formula; symmetry; theory; predicted E_gap [eV]
BaPd3O6; Cmmm; ML-HSE06 hybrid DFT; 0.42
YNi5Ge3; Pnma; ML-HSE06 hybrid DFT; 0.00
Li₂MgTlTeSe₃; Pc, No. 7; ML-HSE06 hybrid DFT; 0.61
beta-bismuth trifluoride; -; ML-HSE06 hybrid DFT; 6.19
Mg2Hg3Te5; I-4m2; ML-HSE06 hybrid DFT; 0.96
Gd₃AlO₆; P1̄, No. 2; ML-DD-r2SCANH with spin-orbit coupling; 6.80
Si₁₅H₇BBr₄F₂N₂; C2/c, No. 15; ML-HSE06 hybrid DFT; 2.34
Sr₃MgGe₂O₈; I4̄m2, No. 119; an ML model of an optimally tuned hybrid with spin-orbit coupling; 6.75